Surrogate-model predictions

surrogate r2SCAN+rVV10 gives the P63/mmc Zn (0001)/I-42m Cu2ZnGeS4 (103) interface (remark: this method failed a lab check: work of separation) a work of separation W_sep of 0.73 J m⁻².
surrogate r2SCAN+rVV10 gives the P63/mmc Cd (0001)/4H SiC (0001)A interface (remark: this method failed a lab check: work of separation) a work of separation W_sep of 1.97 J m⁻².
surrogate r2SCAN+rVV10 gives the Immm V3B4 (001)/Fm-3m Au (100) interface a work of separation W_sep of 4.43 J m⁻².
surrogate r2SCAN+rVV10 predicts that Fd-3m ZrMo2(110) on Ama2 Sr2GeSe4(100) (remark: this method failed a lab check: work of separation) has a work of separation W_sep of 2.3 J m⁻².
surrogate r2SCAN+rVV10 predicts that C2/m Ga4GeO8(20-1) on R-3m Bi2Te3(0001) has a work of separation W_sep of 0.3 J m⁻².
surrogate r2SCAN+rVV10 gives Fm-3m Au(110) on Pnma IrSi(010) a work of separation W_sep of 2.62 J m⁻².
surrogate r2SCAN+rVV10 predicts that the Pm-3n Nb3Au (110)/R-3m RbTbSe2 (0001) interface (remark: this method failed a lab check: work of separation) has a work of separation W_sep of 0.6 J m⁻².
surrogate r2SCAN+rVV10 predicts that the P42/mnm NiF2 (100)/Immm Na2PtO2 (010) interface has a work of separation W_sep of 1.11 J m⁻².